NaRaPO<sub>4</sub> (Cmcm, orthorhombic) by ML-r²SCAN (remark: without LO-TO splitting) → top zone-centre optical mode 1061 1/cm
potassium tetrafluoroaurate(III) (I4<sub>1</sub>cd, tetragonal) by ML-r²SCAN (remark: without LO-TO splitting) → top zone-centre optical mode 586 1/cm
CaSe<sub>2</sub>F<sub>6</sub> (C2/c, monoclinic) by ML-r²SCAN (remark: without LO-TO splitting) → top zone-centre optical mode 585 1/cm
RbKAl2Ta2O6F6 (Imm2) by ML-r²SCAN (remark: without LO-TO splitting) → top zone-centre optical mode 949 1/cm